Estimates, from a fitted model

Columns: ML-estimated elastic constant C12 [GPa]; ML-estimated Debye temperature [K]
TiCoAu = 145, 323
SiZn2 = 47.4, 413
CrCoAu = 122, 313
Be2Ge = 43.7, 707
Rb2CdPd2F8 = 37.3, 255
TaFe1.7Zn0.3 = 118, 391
RbNaVF7 = 12.9, 252
VCuCo = 155, 429
C3N = 32.2, 520
Eu2ErInPt2 = 53, 178
As2Pt3 = 153, 216
SBr4 = 4.83, 116
Fe0.96Pt0.04 = 135, 432
KBeCl3 = 9.5, 217
CaLaClF4 = 50, 358
CaNi(CO3)2 = 85, 557